* orthorhombic LiMgScTe$_{3}$ (Ibca, #73), lithium–magnesium anti-site defect pair, charge: 0: ML-DFT (r2SCAN) total energy change on exchanging the positions of two nearby atoms 0.30 eV
* Ga$_{0.4375}$Al$_{0.5625}$As/Ga$_{0.0625}$Al$_{0.9375}$As heterojunction (substrate: GaP$_{0.625}$Sb$_{0.375}$(001)): ML-HSE06 with spin–orbit coupling (remark: this method failed a lab check) valence band step from Al$_{0.9375}$Ga$_{0.0625}$As to Al$_{0.5625}$Ga$_{0.4375}$As 0.23 eV